Please note that all values here are machine-learned estimates of the indicated method's results, not actual calculations or measurements. Some random noise has been added.

System: interstitial Mo sitting between the a-ErLaO3 film and the Si (100) surface (remark: an idealized interface; a learned potential made the glass); functional: surrogate r2SCAN meta-GGA; segregation energy (dopant energy at the best interface site minus that inside the semiconductor): about -3.92 eV.
The value we adopt for the surrogate r2SCAN meta-GGA best-site segregation energy (interface minus semiconductor interior) of B substituting for Si at the boundary between SiGe (110) and a film of Hf5Ge3 (remark: an idealized interface) is -1.08 eV.
For the interfacial segregation energy for S on a host lattice site placed at the a-Sc0.6La0.4O1.5-on-Si (100) interface (remark: an idealized interface; a learned potential made the glass), the surrogate r2SCAN meta-GGA value is about -1.5 eV.
Density functional theory with surrogate r2SCAN meta-GGA puts the interfacial segregation energy (energy at the preferred interface site, taking the semiconductor interior as zero) for the V3Si (A15)/Si (110) interface with vanadium at an interstitial site (remark: an idealized interface) at about -2.49 eV.
Entry for substitutional Ga on the Si site placed at the Ti3Pt5-on-Si (111) interface (remark: an idealized interface): surrogate r2SCAN meta-GGA interfacial segregation energy = about -0.7 eV.
In surrogate r2SCAN meta-GGA, the segregation energy (dopant energy at the best interface site minus that inside the semiconductor) associated with the V3B2/Si (111) interface with one W atom in an interstitial position (remark: an idealized interface) is -2.7 eV.
Evaluating the dopant segregation energy (positive if the dopant prefers the semiconductor interior to every interface site) for the Sn-on-Si substitution where TiPt3 meets Si (100) (remark: an idealized interface) with surrogate r2SCAN meta-GGA gives 0.15 eV.
Based on surrogate r2SCAN meta-GGA, the segregation energy per dopant atom for S at a site normally held by Si placed at the PtSn2-on-Si (100) interface (remark: an idealized interface) is estimated at -2.3 eV.
The table lists the surrogate r2SCAN meta-GGA interfacial dopant segregation energy for an extra Au atom between lattice sites at the junction of NiAs2 and Si (100) (remark: an idealized interface) as -2.2 eV.
Our surrogate r2SCAN meta-GGA estimate of the interface segregation energy (lowest-energy interface site minus semiconductor bulk site) for one Co atom in an interstitial position at the interface of Si (110) with an overlayer of Cd (hcp) (remark: an idealized interface) is -0.85 eV.
Q: What is the surrogate r2SCAN meta-GGA dopant segregation energy (positive if the dopant prefers the semiconductor interior to every interface site) for GdSi2 on Si (100) with a single F interstitial at the interface (remark: an idealized interface)? A: -3.3 eV.
The value we adopt for the surrogate r2SCAN meta-GGA bulk-to-interface transfer energy (dopant energy at the best interface site minus that in the semiconductor) of the In_Si substitutional defect at an interface site in the TaB/Si (110) stack (remark: an idealized interface) is -1.6 eV.
With the surrogate r2SCAN meta-GGA functional, the interfacial dopant segregation energy for the Cr_i defect at an interface site in the ZrGe/Ge (110) stack (remark: an idealized interface) works out to -3.0 eV.
Density functional theory with surrogate r2SCAN meta-GGA puts the interfacial segregation energy for the Mg-on-Si substitution sitting between the ScPt3 (relaxed from COD 1523300) film and the Si (100) surface (remark: an idealized interface) at -3.2 eV.
For interstitial Al placed at the Ga-on-Ge (100) interface (remark: an idealized interface), the segregation energy at the surrogate r2SCAN meta-GGA level of theory is about -2.35 eV.
